* trigonal CaHf4N5(0001) slab (P-3m1): ML-r2SCAN workfunction 3.4 eV